junction between Al0.75Ga0.25P and GaAs0.6875P0.3125 on GaAs(110)
functional: ML-HSE06+SOC
remark: this method failed a lab check
valence band step from GaAs0.6875P0.3125 to Al0.75Ga0.25P: -0.68 eV